Machine-learning estimates for real and hypothetical materials (not simulated directly):

[an ML model of a dielectric-dependent hybrid+SOC] β-(Al₀.₇₅In₀.₂₅)₂O₃/β-Al₀.₅In₀.₂₅Ga₁.₂₅O₃ heterostructure, coherently strained to (001)-oriented β-Ga₂O₃ (remark: this method failed a lab check): conduction band offset Ec(β-Al₀.₅In₀.₂₅Ga₁.₂₅O₃) − Ec(β-Al₁.₅In₀.₅O₃) = -0.59 eV